crystal, space group, case, method, remark, result
CuO4Y2(100), No. 227, -, an ML model of the study of adsorption in HSE06 (starting from r2SCAN's structures), -, HSE06 ΔE_ads(F) 0.31 eV
GeMnO6Zn2, No. 146, -, ML-HSE06, -, high-frequency dielectric constant 5.13
HfN8Na4U3, No. 166, hafnium self-interstitial, ML-DD-RSH-CAM, further charges may be stable, trap level Et − Ev (+/0) 2.72 eV
hexagonal MoTe2(0001)/RuP2(001) interface, -, -, ML-r2SCAN+rVV10, this method failed a lab check, interfacial work of separation 0.86 J m⁻²
Ba2BiSbO6, C2/m, "Bi and Sb on each other's sites, charge: 0", ML-r2SCAN+U, -, total energy change on exchanging the positions of two nearby atoms 1.10 eV
glassy 57.1SnO2-22.1Al2O3-13.6In2O3-7.1Ga2O3 (mol%), -, -, ML-r2SCAN+rVV10, a learned potential made the glass, Young's modulus E 133 GPa
Be4MoO7(10-12), No. 186, -, ML-r2SCAN, -, ionization potential (IP) 7.09 eV
Al2CaPtZn, No. 107, -, ML-r2SCAN, -, average linear thermal expansion coefficient at room temperature 13.7 ppm/K
MgS0.5Se0.5/ZnSe on GaAs0.125P0.875(001), -, -, ML-HSE06+SOC, this method failed a lab check, CBO (second layer relative to the first layer) -0.20 eV
amorphous Ge70Be23La7 oxide, -, -, an ML model of a learned potential, -, mass per unit volume 3.61 g/cm³
glassy Ge8Te92, -, -, an ML model of a learned potential, -, mass per unit volume 5.69 g/cm³
B2InO6Sm, No. 148, -, ML-r2SCAN, -, static relative permittivity 11.8